formula; space group; theory; largest thin-film piezoelectric coefficient e_31,f [C m⁻²]
La₃WO₆(BO₃); P6₃, no. 173; ML-DFT (r2SCAN); 0.57
InAl7N8; Cm; ML-DFT (r2SCAN); 0.95
CdBeO₂; P4₁2₁2, no. 92; ML-r²SCAN and HSE06; 0.179
AgMg₂ScSe₄; Cm, no. 8; ML-r²SCAN+rVV10 and r²SCAN; 0.52
Ni₂ScWO₆; P1, no. 1; ML-r²SCAN+U and HSE06; 1.54
Ag₄MgSi₂S₇; P1, no. 1; ML-DFT (r2SCAN); 0.47
Mg3Te2Se; Cc; ML-r²SCAN+rVV10 and r²SCAN; 0.187
Li₁₆Si₈Hg₄Te₇O₂₁; Pc, no. 7; ML-DFT (r2SCAN); 0.39
CuPtSbS2; Cmc21; ML-DFT (r2SCAN); 0.294
ZnSeO₄; F4̄3m, no. 216; ML-DFT (r2SCAN); 0.294
FeGeAs₂; Pna2₁, no. 33; ML-r²SCAN and HSE06; 0.186
Mg₂ZnCrN₄; I4̄2m, no. 121; ML-DFT (r2SCAN); 0.64